At the ML-r2SCAN with HSE06 band edges level, Ta2AlC/c-BN(110) (remark: this method failed a lab check) shows a ΦBn of 3.07 eV.
At the ML-r2SCAN with HSE06 band edges level, AuGa/AlGaSb2(001) (remark: this method failed a lab check) shows a ΦBn of 0.55 eV.
At the ML-r2SCAN with HSE06 band edges level, MgEr on InAs(110) (remark: this method failed a lab check; 4f levels left out) shows a ΦBn of -0.53 eV.
According to ML-r2SCAN with HSE06 band edges, VPt2/SiGe(001) (remark: this method failed a lab check) has a ΦBn of 0.82 eV.
According to ML-r2SCAN with HSE06 band edges, ZrRuSi/Ge(001) (remark: this method failed a lab check) has a ΦBn of 0.46 eV.
At the ML-r2SCAN with HSE06 band edges level, ZrTe3 on Si(110) (remark: this method failed a lab check) shows a ΦBn of 0.46 eV.
According to ML-r2SCAN with HSE06 band edges, YGa/GaAs(110) (remark: this method failed a lab check) has a ΦBn of 0.46 eV.
According to ML-r2SCAN with HSE06 band edges, CuAl/ZnO(000-1) (remark: this method failed a lab check) has a ΦBn of -0.08 eV.